Estimates, from a fitted model

So the ML-estimated hardness of Fe₅SbB₂ is 7.9 GPa.
Y3TiBr4O4 [Amm2] datasheet
ML-estimated atomic volume Ω (typ.): 20.5 Å³
Moreover, LaSSn [P63/mmc] has an ML-estimated volume per atom of 27.4 Å³ per atom.
Caption: Sr0.5Eu0.5O unit cell. ML-estimated energy gap: 1.7 electron-volts.